Values estimated by a neural network for materials that may not exist:

Q: What does ML-DFT-r2SCAN give for NbNi₄Ag (F4̄3m)?
A: The Drude plasma frequency is 2.9 eV.

Q: What does ML-DFT-r2SCAN give for Sr5La5CrAg3Ru4 (Cmcm)?
A: The Drude plasma frequency is 1.8 eV.

Q: What does ML-DFT-r2SCAN give for Y3MgSnRu (I-4m2)?
A: The Drude plasma frequency is 2.5 eV.

Task: estimate the ML-DFT-r2SCAN result for Ta₃Pd₂Rh₃ (Immm).
Answer: Drude plasma frequency 4.2 eV

Q: What does ML-DFT-r2SCAN give for Sc6ZnFe6Ge3Pd5 (Pmmn)?
A: The Drude plasma frequency is 2.3 eV.

Q: What does ML-DFT-r2SCAN give for Sr₂CaNi₉ (R3̄m)?
A: The Drude plasma frequency is 2.8 eV.

Q: What does ML-DFT-r2SCAN give for TiVGe (P4/nmm)?
A: The Drude plasma frequency is 3.5 eV.

Q: What does ML-DFT-r2SCAN give for Ag₂MnInS₄ (I4̄)?
A: The Drude plasma frequency is 1.9 eV.

Q: What does ML-DFT-r2SCAN give for BaGaGe (P63/mmc)?
A: The Drude plasma frequency is 3.2 eV.

Q: What does ML-DFT-r2SCAN give for Sr3Zr2Al18Ga (Cmcm)?
A: The Drude plasma frequency is 3.2 eV.

Task: estimate the ML-DFT-r2SCAN result for La₂Co₃Ga (P6̄).
Answer: Drude plasma frequency 2.0 eV

Q: What does ML-DFT-r2SCAN give for Pr2Sb2GeSi (P-6m2)?
A: The Drude plasma frequency is 3.2 eV.

Q: What does ML-DFT-r2SCAN give for SrAl₄ (I4/mmm)?
A: The Drude plasma frequency is 4.3 eV.

Task: estimate the ML-DFT-r2SCAN result for Mg₄₆Zr₂Al₁₂In (Pmmn).
Answer: Drude plasma frequency 3.1 eV

Task: estimate the ML-DFT-r2SCAN result for Zn₈CuGa₂ (C2/m).
Answer: Drude plasma frequency 7.5 eV

Q: What does ML-r2SCAN+rVV10 give for Y8Sn2AsPSe4 (P2/m)?
A: The Drude plasma frequency is 3.5 eV.

Q: What does ML-DFT-r2SCAN give for AlZnGa₉Ag₉Au₄ (P4mm)?
A: The Drude plasma frequency is 6.2 eV.

Q: What does ML-DFT-r2SCAN give for La₄Mg₂Sn₃Ir₂₁ (I4̄)?
A: The Drude plasma frequency is 1.9 eV.

Q: What does ML-DFT-r2SCAN give for Ca₂In₄Ga₃Sn (P321)?
A: The Drude plasma frequency is 4.4 eV.

Q: What does ML-DFT-r2SCAN give for Ni2Rh3CuAs4 (P-4m2)?
A: The Drude plasma frequency is 3.9 eV.

Task: estimate the ML-DFT-r2SCAN result for Ba4InSr (C2/c).
Answer: Drude plasma frequency 1.3 eV

Q: What does ML-DFT-r2SCAN give for Mo₃CrRh₄ (I4/mmm)?
A: The Drude plasma frequency is 5.1 eV.

Task: estimate the ML-DFT-r2SCAN result for BaAu10Ga2 (Fmmm).
Answer: Drude plasma frequency 4.6 eV

Task: estimate the ML-DFT-r2SCAN result for CaPt₂Si₂ (C2/m).
Answer: Drude plasma frequency 4.6 eV

Task: estimate the ML-r2SCAN+rVV10 result for ScCl (P-3m1).
Answer: Drude plasma frequency 1.6 eV

Task: estimate the ML-DFT-r2SCAN result for CaPd2In5 (Immm).
Answer: Drude plasma frequency 5.0 eV

Task: estimate the ML-DFT-r2SCAN result for PdPt8In2 (Immm).
Answer: Drude plasma frequency 3.7 eV

Q: What does ML-DFT-r2SCAN give for Y₃IrGe₃ (C2/m)?
A: The Drude plasma frequency is 2.4 eV.

Q: What does ML-DFT-r2SCAN give for Ge3AsP2 (I4/mmm)?
A: The Drude plasma frequency is 8.7 eV.

Q: What does ML-DFT-r2SCAN give for La₂₁Zn₅In₁₅Rh₇ (P6̄m2)?
A: The Drude plasma frequency is 1.6 eV.

Task: estimate the ML-DFT-r2SCAN result for Hf2Ti3Al2 (C2/m).
Answer: Drude plasma frequency 1.9 eV

Q: What does ML-DFT-r2SCAN give for La₄CuIn₁₂ (P2₁)?
A: The Drude plasma frequency is 3.0 eV.